Machine-learning estimates, not calculations

4H-carborundum, magnesium-on-silicon substitution next to an indium-on-carbon substitution (Mg_Si–In_C) by estimated hybrid DFT (HSE06) (remark: shallow levels aren't counted) → transition level below conduction band (+2/+1) 2.86 eV